Values estimated by a neural network for known or invented materials (not first-principles results):

Calculations on CeCdTl (space group No. 194) with ML-r2SCAN yield a Fermi-level density of states of 0.482 per eV per atom.
Calculations on La3Pt8Ga (space group R3m) with ML-r2SCAN yield an absorption cross section per unit volume of a small sphere in water from 400 to 700 nm of 12.0 μm²/μm³.